These calculated values have been blurred a little, so none is exact

monoclinic HfO2, nearest-neighbor Ba_Hf–Vac_O pair | approximate HSE (remark: the host may rearrange around Ba_Hf–v_O(+2); a lower state of Ba_Hf–v_O(+2) may be missing; the host may rearrange around Ba_Hf(0)) | binding energy E_b (energy cost of separating the pair) for Ba_Hf^× + Vac_O^•• → (Ba_Hf–Vac_O)^••: 2.11 eV